All results below come from a machine-learned surrogate that estimates what the named method would give; none is a calculation or measurement. Some random noise has been added.

Q: What is the surrogate r2SCAN dopant segregation energy for interstitial Pt at the interface of Si(110) with an overlayer of W (remark: an idealized interface)? A: -2.22 eV.
For interstitial Nb added to a cluster of three As substituted next to a vacancy in germanium (remark: all defects neutral), the binding energy of the added interstitial at the surrogate HSE06 level of theory is 2.47 eV.
Density functional theory with surrogate r2SCAN puts the interface segregation energy (referenced to the dopant inside the semiconductor, negative if the best interface site attracts it) for an interstitial B atom in the interfacial region of Ta3Sn/Si(110) (remark: an idealized interface) at -4.0 eV.
Method: surrogate r2SCAN; property: best-site segregation energy (interface minus semiconductor interior); structure: an interface between PtSn2 and Si(001) containing Mg occupying one Si site (remark: an idealized interface); value: -3.54 eV.
Property: interface segregation energy (referenced to the dopant inside the semiconductor, negative if the best interface site attracts it); system: the Ga-on-Si substitution at the interface between YPt2 and Si(110) (remark: an idealized interface); surrogate r2SCAN value: -1.0 eV.
When a pair of adjacent defects in SiGe (F-43m) comprising substitutional Cr on the Si site and Nb at a site normally held by Ge (remark: all defects neutral) is treated with surrogate HSE06, the pair binding energy is 1.89 eV.
Checked the surrogate r2SCAN+rVV10 relaxed work of separation for Ir(111) on delafossite-type PtCoO2(01-12) with 4.3 atoms of N per square nanometre where the two meet (remark: this method has passed no lab check, and failed one on pairs that react) and got about 1.8 J/m².
Surrogate HSE06 puts the pair binding energy (neutral charge states, negative if unbound) for one Zr atom in an interstitial position adjacent to an interstitial Ni atom in anatase TiO2 at 0.0 eV.
Within surrogate HSE06, the interstitial binding energy (relative to the existing neutral cluster and a distant neutral interstitial, positive if bound) for interstitial Ni attached to the C4V complex in germanium comes to 2.2 eV.
For In(101) in contact with Sr-ended cubic perovskite-type SrMoO3(001) across an interface containing 3.8e14 atoms/cm² of N (remark: not checked against measurements), the impurity-modified work of separation expected from surrogate r2SCAN is 0.9 J/m².
In this work, the relaxed work of separation (impurity left on the energetically preferred surface) for the Sb(0001)/Fe2P-type Pd2Si(11-21) stack with O at 3.8 atoms per nm² between the layers (remark: not checked against measurements) at the surrogate r2SCAN level is 0.45 J/m2.
Within the surrogate r2SCAN approximation, the relaxed work of adhesion for the Ba(110)/Ni2Si(210) (Co2Si structure) interface with an amount of Mn equivalent to 1.57 ML (remark: not checked against measurements) takes the value 2.1 J/m2.
Turning to an interstitial Ta atom in the first coordination shell of a vacancy in silicon, the surrogate HSE06 neutral binding energy (referenced to the two isolated neutral defects, positive if pairing is favoured) amounts to about 2.8 eV.
The entry for the Pd interstitial trapped by a single Si2V defect in Ge records the surrogate HSE06 trapping energy (energy released when the neutral cluster binds one more neutral interstitial) as 4.0 eV.
Question: For an interstitial Fe atom at the interface of Si(110) with an overlayer of YCu5 (relaxed from COD 2106139) (remark: an idealized interface), what is the segregation energy (minimum dopant energy over interface sites minus its energy within the semiconductor) in surrogate r2SCAN? Answer: about -2.5 eV.
Evaluating the relaxed work of adhesion for Ta(110) deposited over a sheet density of 4.7e14 P atoms per cm² on M′-fergusonite-type YTaO4(010) (remark: not checked against measurements) with surrogate r2SCAN gives 0.41 J/m2.
We report the surrogate r2SCAN relaxed film-substrate work of separation for the Au(001)/scheelite-type CaMoO4(001) boundary decorated with S at a coverage of 0.92 ML (remark: not checked against measurements) as 0.0 J/m2.
Evaluating the dopant segregation energy (best interface site relative to the semiconductor interior, negative if the interface is preferred) for the Mo_i defect located at the Ge(110)/LaGe boundary (remark: an idealized interface) with surrogate r2SCAN gives -2.1 eV.
